Compound, Space group, Case, Functional, Remark, Result
Hf₂SnB (hafnium tin boride), #194, -, ML-DFT-r2SCAN, -, compression modulus 129 GPa
Ti₇TeO₁₆, #1, -, ML-DFT-r2SCAN, without LO-TO splitting, top zone-centre optical mode 849 cm⁻¹
W2RuAl, Fm-3m, (110) surface, ML-DFT-PBEsol, -, γ_surf 2.7 J m-2
AlCr₂InGe₂O₁₂, #99, "neutral oxygen vacancy, O-rich", ML-r2SCAN+U, -, formation energy 1.1 eV